Formula	Functional	Remark	CBO (insulator relative to the semiconductor) [eV]
amorphous Hf0.7Lu0.3O1.13N0.48 on monolayer MoTe2	ML-r2SCAN with hybrid band edges	a learned potential made the glass; this method failed a lab check	1.84
film of a-Hf0.6Si0.4O2 on monolayer molybdenum disulfide	ML-r2SCAN with hybrid band edges	a learned potential made the glass; this method failed a lab check	2.45
film of a-La0.7Ba0.3O1.16N0.13 on 4H-SiC	ML-r2SCAN with hybrid band edges	a learned potential made the glass; this method failed a lab check	-0.31
film of a-Si0.6Al0.4N1.2 on Ga2AsSb	ML-r2SCAN with hybrid band edges	a learned potential made the glass; this method failed a lab check	2.20
film of a-Al0.8Zr0.2O1.37N0.15 on gallium nitride	ML-r2SCAN with hybrid band edges	a learned potential made the glass; this method failed a lab check	2.15
film of a-Tm0.7Hg0.3O1.35 on gallium nitride	ML-r2SCAN with hybrid band edges	a learned potential made the glass; this method failed a lab check; 4f levels left out	0.10
film of a-Al0.7Mg0.3O1.35 on germanium	ML-r2SCAN with hybrid band edges	a learned potential made the glass; this method failed a lab check	2.72
film of a-Ho0.7Mg0.3O0.98N0.25 on gallium nitride	ML-r2SCAN with hybrid band edges	a learned potential made the glass; this method failed a lab check; 4f levels left out	0.93